compound, symmetry, theory, reflectance (450 nm) [%]
Hf9Al2V3FeRh9, P-3m1, ML-r2SCAN meta-GGA, 49
Zn2Rh5Al5, No. 62, ML-r2SCAN meta-GGA, 45
Mg3Zn2Co4Ni2Ir, No. 123, ML-r2SCAN meta-GGA, 53
Ca4Nb9InIr15Pt3, No. 11, ML-r2SCAN meta-GGA, 54
MgFe4Cu3Pd2Au, No. 99, ML-r2SCAN meta-GGA, 54
Ta18Ti15Sn2W11, No. 2, ML-r2SCAN meta-GGA, 50
Sr4NiAu3, Pmm2, ML-r2SCAN meta-GGA, 47
Sc3In2Si3Sn3C4, No. 121, ML-r2SCAN meta-GGA, 48